Estimates for ideal, clean interfaces

cubic LaNi2(100)/pyrochlore La2Sn2O7(100) by surrogate r²SCAN+rVV10 (remark: this method failed a lab check: work of separation) → W_sep 4.28 J m-2
Cmcm YGe(001) on Pnma BaCO3(101) by surrogate r²SCAN+rVV10 (remark: this method failed a lab check: work of separation) → W_sep 0.91 J m-2
Pm-3n Nb3Ge(111) on Pm-3m FeRh(100) by surrogate r²SCAN+rVV10 → W_sep 3.85 J m-2
fcc Pd(100)/tetragonal Bi2O2Te(112) by surrogate r²SCAN+rVV10 (remark: this method failed a lab check: work of separation) → W_sep 2.03 J m-2